CdMgF4 [C2/c]
functional: ML-HSE
estimated E$_{g}$ (direct): 6.54 eV

cubic C$_{7}$H$_{5}$F$_{2}$NO [F$\bar{4}$3m, #216]
functional: ML-r2SCAN+rVV10
estimated E$_{g}$ (direct): 4.05 eV

orthorhombic CrIn$_{2}$O$_{4}$ [Pnma, #62]
functional: ML-r2SCAN+rVV10
estimated E$_{g}$ (direct): 0.61 eV

orthorhombic Cd$_{2}$Cu$_{2}$FeO$_{7}$Y [Ima2, #46]
functional: ML-HSE
estimated E$_{g}$ (direct): 2.80 eV

monoclinic Ba$_{2}$F$_{6}$SiV [Cc, #9]
functional: ML-HSE
estimated E$_{g}$ (direct): 2.91 eV

monoclinic F$_{2}$O$_{9}$Pb$_{2}$Ti$_{4}$ [C2/m, #12]
functional: ML-r²SCAN
estimated E$_{g}$ (direct): 2.98 eV

monoclinic K$_{2}$NdS$_{4}$Y [P2/m, #10]
functional: ML-r²SCAN
remark: 4f levels left out
estimated E$_{g}$ (direct): 2.71 eV

monoclinic CrMn$_{2}$ScTe$_{6}$Tl$_{2}$ [P2$_{1}$/m, #11]
functional: ML-HSE
estimated E$_{g}$ (direct): 0.81 eV

monoclinic Ca$_{2}$Na$_{3}$NbSe$_{6}$ [C2/m, #12]
functional: ML-r2SCAN+rVV10
estimated E$_{g}$ (direct): 1.10 eV

triclinic Bi$_{2}$Ga$_{2}$Pb$_{6}$S$_{7}$Se$_{2}$Te$_{5}$ [P$\bar{1}$, #2]
functional: ML-r2SCAN+rVV10
estimated E$_{g}$ (direct): 1.03 eV

tetragonal In$_{2}$P$_{4}$SnZn [I$\bar{4}$2m, #121]
functional: ML-r²SCAN
estimated E$_{g}$ (direct): 1.08 eV

CaSnS2 [Pmn21]
functional: ML-HSE
estimated E$_{g}$ (direct): 1.11 eV

orthorhombic Al$_{2}$CCaN$_{4}$ [Cmc2$_{1}$, #36]
functional: ML-r²SCAN
estimated E$_{g}$ (direct): 3.82 eV

orthorhombic I$_{2}$Zn [Ibam, #72]
functional: ML-HSE06+D3
estimated E$_{g}$ (direct): 3.85 eV

tetragonal CCu$_{2}$S$_{4}$Zn [I$\bar{4}$2m, #121]
functional: ML-r²SCAN
estimated E$_{g}$ (direct): 1.44 eV

monoclinic Be$_{2}$IrPdS$_{5}$ [P2$_{1}$, #4]
functional: ML-r2SCAN+rVV10
estimated E$_{g}$ (direct): 0.61 eV